Output of a DFT surrogate for known or invented materials (not simulated directly).

1. TiAl(101) on Ta2O5(111) (B-type pentoxide structure): ML-r²SCAN+rVV10 with HSE06 band edges n-type Schottky barrier height 0.59 eV
2. Re(0001) on top of β-silicon nitride-type Si3N4(10−10): ML-r²SCAN+rVV10 with HSE06 band edges n-type Schottky barrier height 3.51 eV
3. Tl(0001) on top of GaN(11−20): ML-r²SCAN+rVV10 with HSE06 band edges n-type Schottky barrier height 1.12 eV
4. Pd(001) on top of ZnTiO3(10−14): ML-r²SCAN+rVV10 with HSE06 band edges n-type Schottky barrier height 1.86 eV
5. Cr(110) on top of GaPO4(01−12): ML-r²SCAN+rVV10 with HSE06 band edges n-type Schottky barrier height 2.49 eV
6. CuZn(110) on top of SrO(110): ML-r²SCAN+rVV10 with HSE06 band edges n-type Schottky barrier height 1.69 eV
7. RuAl(110) on Ga2O3(100) (β-gallia structure): ML-r²SCAN+rVV10 with HSE06 band edges n-type Schottky barrier height 0.32 eV
8. Cu(111) on top of BaF2(110): ML-r²SCAN+rVV10 with HSE06 band edges n-type Schottky barrier height 4.08 eV
9. Bi(0001) on top of SnO2(110): ML-r²SCAN+rVV10 with HSE06 band edges n-type Schottky barrier height -0.47 eV
10. Pt3Sn(111) on top of MgCO3(10−14): ML-r²SCAN+rVV10 with HSE06 band edges n-type Schottky barrier height 3.33 eV
11. Cr(110) on top of Ta3N5(011): ML-r²SCAN+rVV10 with HSE06 band edges n-type Schottky barrier height 0.12 eV
12. Au(111) on top of SnO(001): ML-r²SCAN+rVV10 with HSE06 band edges n-type Schottky barrier height -0.30 eV
13. NiAl(110) on top of Si2N2O(010): ML-r²SCAN+rVV10 with HSE06 band edges n-type Schottky barrier height 4.09 eV
14. Ag(001) on NaCl(110) (rock salt structure): ML-r²SCAN+rVV10 with HSE06 band edges n-type Schottky barrier height 2.62 eV
15. TiN(001) on CaMoO4(112) (scheelite structure): ML-r²SCAN+rVV10 with HSE06 band edges n-type Schottky barrier height 0.34 eV
16. Rh(111) on CaCO3(10−14) (calcite structure): ML-r²SCAN+rVV10 with HSE06 band edges n-type Schottky barrier height 3.99 eV
17. In(101) on top of Si2N2O(110): ML-r²SCAN+rVV10 with HSE06 band edges n-type Schottky barrier height 4.10 eV
18. Sn(100) on top of SrO(110): ML-r²SCAN+rVV10 with HSE06 band edges n-type Schottky barrier height 1.27 eV
19. Ni(111) on LaAlO3(11−20) (rhombohedral perovskite structure): ML-r²SCAN+rVV10 with HSE06 band edges n-type Schottky barrier height 1.67 eV
20. TiN(001) on top of CaCO3(10−14): ML-r²SCAN+rVV10 with HSE06 band edges n-type Schottky barrier height 2.23 eV
21. Cu(111) on Si3N4(0001) (β-silicon nitride structure): ML-r²SCAN+rVV10 with HSE06 band edges n-type Schottky barrier height 3.81 eV
22. Mo(110) on top of BaO-terminated BaTiO3(001): ML-r²SCAN+rVV10 with HSE06 band edges n-type Schottky barrier height 0.58 eV
23. Pt(111) on Li3PO4(110) (lithiophosphate structure): ML-r²SCAN+rVV10 with HSE06 band edges n-type Schottky barrier height 5.42 eV
24. Ni(111) on top of SrF2(111): ML-r²SCAN+rVV10 with HSE06 band edges n-type Schottky barrier height 3.50 eV
25. Al3Sc(111) on top of CaF2(110): ML-r²SCAN+rVV10 with HSE06 band edges n-type Schottky barrier height 3.26 eV
26. Ni(001) on top of TeO2(101): ML-r²SCAN+rVV10 with HSE06 band edges n-type Schottky barrier height 1.82 eV
27. Fe(110) on top of YF3(111): ML-r²SCAN+rVV10 with HSE06 band edges n-type Schottky barrier height 3.83 eV
28. Ni(111) on top of MgO(001): ML-r²SCAN+rVV10 with HSE06 band edges n-type Schottky barrier height 3.54 eV
29. CuPd(110) on top of ThO2(110): ML-r²SCAN+rVV10 with HSE06 band edges n-type Schottky barrier height 3.56 eV
30. Au(001) on ZnF2(100) (rutile structure): ML-r²SCAN+rVV10 with HSE06 band edges n-type Schottky barrier height 1.15 eV
31. Pd(111) on top of SrHfO3(001): ML-r²SCAN+rVV10 with HSE06 band edges n-type Schottky barrier height 2.73 eV
32. Li(110) on top of MgTiO3(10−14): ML-r²SCAN+rVV10 with HSE06 band edges n-type Schottky barrier height 0.55 eV